Note: every value here is a machine-learned estimate of the named method's result; none was calculated or measured. Some random noise has been added.

Based on ML-HSE06, the binding energy (positive if they attract) (between neutral defects) for the (Ta_i + W_Ce) complex in ceria (CeO2) (Fm-3m) is estimated at about 0.8 eV.
Within the ML-r²SCAN approximation, the segregation energy per atom (most stable interface position minus a position inside the semiconductor) for S occupying one Si site at the boundary between Si(001) and a film of Y0.8Al0.2O1.5 (remark: an idealized interface; a learned potential made the glass) takes the value -1.2 eV.
Modelling an overlayer of Tl(0001) on MgF2(101) (rutile structure) with B at a coverage of 0.50 ML at the buried interface (remark: not checked against measurements) with ML-r²SCAN, one finds that the relaxed separation work (lower of the values for leaving the impurity on the film or on the substrate) is 0.0 J/m^2.
With the ML-r²SCAN functional, the interfacial segregation energy (energy at the preferred interface site, taking the semiconductor interior as zero) for P on the Si sublattice at the boundary between Si(001) and a film of YSe (remark: an idealized interface) works out to -0.97 eV.
For the interfacial segregation energy for the Nb (bcc)/SiGe(001) heterointerface hosting the N_i defect (remark: an idealized interface), the ML-r²SCAN value is -1.6 eV.
The ML-HSE06 data give the Eb (neutral defects, energy cost of separating the pair) for Ni incorporated on the Sc sublattice complexed with an Au interstitial in cubic Sc2O3 (Ia-3) as 2.8 eV.
Here the binding energy (neutral pair from neutral constituents, positive if bound) for a Ta–W defect pair (Ta_Ge–W_i) in Ge is given by ML-HSE06 as 1.68 eV.
With the ML-r²SCAN functional, the interface segregation energy for a single Cr interstitial at the interface of Si(001) with an overlayer of Mo3Ge (remark: an idealized interface) works out to -3.0 eV.
The ML-HSE06 result for the E_bind (isolated defects minus complex) for neutral pair from neutral constituents of a Sr–Ag defect pair (Sr_{Ge}–Ag_{Si}) in zincblende Si0.5Ge0.5 (an ordered alloy) is 1.9 eV.
The ML-HSE06 prediction for the binding energy (positive if they attract) (between neutral defects) of the Ca-Ti pair (Ca<sub>Si</sub>–Ti<sub>i</sub>) in diamond cubic Si (No. 227) is 2.4 eV.
The ML-r²SCAN functional places the relaxed work of adhesion for Rh(111) on BeAl2O4(100) (olivine structure) with B at 7.3 atoms per nm² between them (remark: not checked against measurements) at 2.20 J/m^2.
We report the ML-r²SCAN interfacial segregation energy for interstitial Mo at the interface of Lu0.8Nb0.2O1.7 on Ge(001) (remark: an idealized interface; a learned potential made the glass) as about -2.1 eV.
